Machine-learning estimates, not calculations

Formula & Space group & Case & Method & Migration barrier [eV] \\
\hline
zinc blende ZnTe & F$\bar{4}$3m, cubic & interstitial Sc (Sc$_\text{i}$) diffusion, q=+3 & estimated r2SCAN & 1.22 \\
rutile SnO$_{2}$ & P4$_{2}$/mnm, tetragonal & interstitial Cr (Cr$_\text{i}$) diffusion, q=+1 & ML-r2SCAN & 0.44 \\
ZnO & P63mc & Y migration by the vacancy mechanism, wurtzite, on Zn's site, paired with a vacancy of Zn, charge -1 & surrogate r2SCAN & 1.31 \\
SiC & F-43m & I migration by the vacancy mechanism, 3C, on C's site, paired with a vacancy of C, charge +1 & surrogate r2SCAN & 5.95 \\
fcc Au & Fm$\bar{3}$m, cubic & diffusion of Au-site O via Au vacancies & ML-r2SCAN & 0.3 \\
AlN & P63mc & Sc migration by the interstitial mechanism, wurtzite, charge +3 & ML-r2SCAN & 1.7 \\
rock salt TaC & Fm$\bar{3}$m, cubic & diffusion of Ta-site Mo via Ta vacancies & estimated r2SCAN & 4.99 \\
bixbyite Y$_{2}$O$_{3}$ & Ia$\bar{3}$, cubic & diffusion of Y-site Ti via Y vacancies, q=-4 & ML-predicted HSE06 & 2.54 \\
diamond-cubic Ge & Fd$\bar{3}$m, cubic & interstitial Sb (Sb$_\text{i}$) diffusion, q=0 & ML-r2SCAN & 0.93 \\
monoclinic ZrO$_{2}$ & P2$_{1}$/c, monoclinic & diffusion of Zr-site Fe via Zr vacancies, q=0 & ML-predicted r2SCAN & 2.99 \\
YF3 & Pnma & Zr migration by the interstitial mechanism, orthorhombic, charge +2 & ML-estimated r2SCAN & 1.63 \\
HfO2 & P21/c & Ti migration by the interstitial mechanism, monoclinic, charge +1 & ML-predicted HSE06 & 2.82 \\
β-Si$_{3}$N$_{4}$ & P6$_{3}$/m, hexagonal & interstitial Bi (Bi$_\text{i}$) diffusion, q=+1 & ML-estimated HSE06 & 0.2 \\
GaN & P63mc & Nb migration by the vacancy mechanism, wurtzite, on Ga's site, paired with a vacancy of Ga, charge -1 & surrogate r2SCAN & 2.72 \\
zinc blende ZnSe & F$\bar{4}$3m, cubic & diffusion of Zn-site Nb via Zn vacancies, q=+1 & surrogate HSE06 & 1.74 \\
rhombohedral YOF & R$\bar{3}$m, rhombohedral & interstitial Ti (Ti$_\text{i}$) diffusion, q=+3 & ML-r2SCAN & 1.86 \\
bulk 2H-MoS$_{2}$ & P6$_{3}$/mmc, hexagonal & interstitial Pt (Pt$_\text{i}$) diffusion, q=+2 & ML-predicted HSE06 & 1.18 \\
zircon-type HfSiO$_{4}$ & I4$_{1}$/amd, tetragonal & interstitial Mn (Mn$_\text{i}$) diffusion, q=+3 & ML-predicted r2SCAN & 0.65 \\
hcp Co & P6$_{3}$/mmc, hexagonal & diffusion of Co-site Ni via Co vacancies & ML-r2SCAN & 0.82 \\
Cu2O & Pn-3m & Sc migration by the interstitial mechanism, cuprite, charge +3 & ML-HSE06 & 0.62 \\
diamond-cubic C & Fd$\bar{3}$m, cubic & diffusion of C-site Re via C vacancies, q=0 & estimated r2SCAN & 8.25 \\
ordered zinc blende InGaAs$_{2}$ & P$\bar{4}$m2, tetragonal & interstitial Si (Si$_\text{i}$) diffusion, q=-2 & ML-HSE06 & 0.82 \\
corundum Al$_{2}$O$_{3}$ & R$\bar{3}$c, rhombohedral & interstitial Mn (Mn$_\text{i}$) diffusion, q=+4 & ML-r2SCAN & 3.66 \\
CaF2 & Fm-3m & Ni migration by the vacancy mechanism, fluorite-type, on Ca's site, paired with a vacancy of Ca, charge -2 & surrogate r2SCAN & 1.89 \\